These calculated values have been blurred a little, so none is exact.

Density functional theory with approximate PBE0 puts the acceptor ionization energy (−/0) for S on O's site next to Ti on Hf's site in monoclinic HfO2 (P21/c) at about 3.89 eV.
The predicted Eb ((La_Ca-F_i)′ formed from La_Ca^{×} + F_i′, > 0 is attractive) for the La–F complex (La_Ca–F_i) in α-CaF2 (remark: the host may rearrange around La_Ca–F_i(-1)), using approximate DFT-r2SCAN, is 0.58 eV.
Our approximate DFT-HSE06 estimate of the donor ionization energy (0/+) for Sc on Hf's site in HfO2 (Pca21) (remark: the host may rearrange around Sc_Hf(+1)) is 5.75 eV.
Approximate DFT-HSE06 puts the (2−/−) level's depth below the conduction band minimum for C on N's site next to Mg on Ga's site in wurtzite GaN (P63mc) at 1.46 eV.
